Approximate values from a learned model for materials that may not exist (not first-principles results):

We ran ML-r²SCAN on CaCu2V3 (P6/mmm) and found that its resistivity times mean free path along best axis is 12.5 ×10⁻¹⁶ Ω m².
We ran ML-r²SCAN on Zr4AuC3 (P63/mmc) and found that its resistivity times mean free path along best axis is 17.8 ×10⁻¹⁶ Ω m².
We ran ML-r2SCAN+rVV10 on Ba4Al (Fdd2) and found that its resistivity times mean free path along best axis is 70 ×10⁻¹⁶ Ω m².
When Ba5Nd4 (C2/m) is calculated with ML-r²SCAN, the resistivity times mean free path along best axis is 36.2 ×10⁻¹⁶ Ω m².
When Rh3Sb2Te2 (P-1, #2) is calculated with ML-r2SCAN+rVV10, the resistivity times mean free path along best axis is 21.4 ×10⁻¹⁶ Ω m².
When AgGe2Sb (R3m, #160) is calculated with ML-r2SCAN+rVV10, the resistivity times mean free path along best axis is 16.3 ×10⁻¹⁶ Ω m².
When Hf6P5 (C2/m, #12) is calculated with ML-r²SCAN, the resistivity times mean free path along best axis is 20.6 ×10⁻¹⁶ Ω m².
When LuFe6Ge6 (P6/mmm) is calculated with ML-r²SCAN, the resistivity times mean free path along best axis is 29.5 ×10⁻¹⁶ Ω m².
We ran ML-r²SCAN on Mg4PdAg2Au (R-3m, #166) and found that its resistivity times mean free path along best axis is 10.1 ×10⁻¹⁶ Ω m².
We ran ML-r2SCAN+rVV10 on Sr2PdGa (R3m, #160) and found that its resistivity times mean free path along best axis is 15.4 ×10⁻¹⁶ Ω m².
We ran ML-r²SCAN on Ir2P2In5 (P-1, #2) and found that its resistivity times mean free path along best axis is 20.4 ×10⁻¹⁶ Ω m².
We ran ML-r²SCAN on Sr2InGeS5 (Cmc21, #36) and found that its resistivity times mean free path along best axis is 32.2 ×10⁻¹⁶ Ω m².
We ran ML-r²SCAN on Mg2Ir2Au (Immm, #71) and found that its resistivity times mean free path along best axis is 9.1 ×10⁻¹⁶ Ω m².
When ordered AgBr1.5Cl0.5 (Pm, #6) is calculated with ML-r2SCAN+rVV10, the resistivity times mean free path along best axis is 17.4 ×10⁻¹⁶ Ω m².
We ran ML-r²SCAN on BaCu8Si4 (I4/m, #87) and found that its resistivity times mean free path along best axis is 14.1 ×10⁻¹⁶ Ω m².
When Y4Si4IrRh5Se4 (P-4) is calculated with ML-r2SCAN+rVV10, the resistivity times mean free path along best axis is 23.7 ×10⁻¹⁶ Ω m².
When Ba3La5Fe3Au (P63/mmc, #194) is calculated with ML-r²SCAN, the resistivity times mean free path along best axis is 36.6 ×10⁻¹⁶ Ω m².
When BaNi2Ag4Rh (R-3m, #166) is calculated with ML-r²SCAN, the resistivity times mean free path along best axis is 15.8 ×10⁻¹⁶ Ω m².
When BaLa5Sb6 (C2/m, #12) is calculated with ML-r2SCAN+rVV10, the resistivity times mean free path along best axis is 37.7 ×10⁻¹⁶ Ω m².
When Ca12Sc17Si4Rh4 (P63/mcm) is calculated with ML-r²SCAN, the resistivity times mean free path along best axis is 36.1 ×10⁻¹⁶ Ω m².
When Cr5S8 (P4/mbm, #127) is calculated with ML-r²SCAN, the resistivity times mean free path along best axis is 42.2 ×10⁻¹⁶ Ω m².
When Pd5AlSi2 (Pbam, #55) is calculated with ML-r²SCAN, the resistivity times mean free path along best axis is 13.1 ×10⁻¹⁶ Ω m².
We ran ML-r²SCAN on CrPdP (Pmma, #51) and found that its resistivity times mean free path along best axis is 30.3 ×10⁻¹⁶ Ω m².
We ran ML-r²SCAN on CuNiSe2 (Pc, #7) and found that its resistivity times mean free path along best axis is 15.0 ×10⁻¹⁶ Ω m².
We ran ML-r²SCAN on Ti12ZnIn3 (P4/mmm, #123) and found that its resistivity times mean free path along best axis is 19.6 ×10⁻¹⁶ Ω m².
When Sc3Mn4Ga12Fe5Sn3 (P3m1, #156) is calculated with ML-r²SCAN, the resistivity times mean free path along best axis is 22.7 ×10⁻¹⁶ Ω m².
When Y6Zn2Au (Immm, #71) is calculated with ML-r²SCAN, the resistivity times mean free path along best axis is 31.1 ×10⁻¹⁶ Ω m².
When Ca2LuAl3ZnGe2 (Pbam) is calculated with ML-r²SCAN, the resistivity times mean free path along best axis is 23.6 ×10⁻¹⁶ Ω m².
When MnAlC4 (P6/mmm, #191) is calculated with ML-r²SCAN, the resistivity times mean free path along best axis is 19.1 ×10⁻¹⁶ Ω m².
We ran ML-r2SCAN+rVV10 on Ca4PtCu (P2/m, #10) and found that its resistivity times mean free path along best axis is 19.9 ×10⁻¹⁶ Ω m².
We ran ML-r²SCAN on Y3CNS (P-3m1, #164) and found that its resistivity times mean free path along best axis is 177 ×10⁻¹⁶ Ω m².
We ran ML-r2SCAN+rVV10 on Ho6Ge2PTe3 (C2/m, #12) and found that its resistivity times mean free path along best axis is 33.4 ×10⁻¹⁶ Ω m².